Machine-learning estimates for real and hypothetical materials (not simulated directly)

| Formula | Functional | Interfacial dipole shift [eV] |
|---|---|---|
| P4/mmm FeNi(100) on R-3m RbErS2(0001) | ML-r²SCAN+rVV10 | 2.83 |
| AcOCl(001) [P4/nmm] with a CaZrO$_{3}$(010) [Pnma] overlayer | ML-r²SCAN+rVV10 | 0.11 |
| C2/m Ga2O3(100) on P-3m1 ZrSe2(0001) | ML-r²SCAN+rVV10 | 0.27 |
| VS$_{4}$(11$\bar{1}$) [C2/c] with an InAs(110) [F$\bar{4}$3m] overlayer | ML-r²SCAN+rVV10 | 0.15 |